Machine-learning estimates for real and hypothetical materials (not simulated directly)

## Hf3AlC2 (space group P63/mmc), (0001) surface
ML-r²SCAN results
WF: 4.61 eV

## Mg4InGa3Fe2 (space group Pm-3m, no. 221)
ML-r²SCAN results
intraband plasma frequency: 3.32 eV

## Li(110) on ZrO2(111) (baddeleyite structure)
ML-r²SCAN+rVV10 with HSE06 band edges results
Schottky barrier Φn: 0.54 eV

## P4/nmm SrHCl(001) on F-43m AlSb(110)
ML-r²SCAN+rVV10 with HSE06 band edges results
valence-band edge of SrHCl above that of AlSb: -2.19 eV